Ba2Cu2HfS5 (C2/m); ML-r2SCAN; bulk modulus 61 GPa
TmFe2B2C (I4/mmm); ML-r2SCAN; bulk modulus 174 GPa